Surrogate-model predictions

2H-WS2 in P63/mmc, As on S's site next to F on S's site | estimated HSE06 (remark: shallow levels aren't counted) | 0/-1 charge-state transition energy above the VBM 1.15 eV
bixbyite Sc2O3, C_i-Co_i pair | ML-HSE06 (remark: shallow levels aren't counted) | ε(+2/+1) − E_V 2.72 eV
diamond cubic Si in Fd-3m, carbon atom occupying a silicon site paired with copper on the silicon site | ML-HSE06 (remark: shallow levels aren't counted) | -1/-2 ionization level above the VBM 1.08 eV
rhombohedral LaAlO3 in R-3c, Lu on Al's site next to Nb on Al's site | ML-HSE06 (remark: shallow levels aren't counted) | transition level above valence band (+1/0) 4.37 eV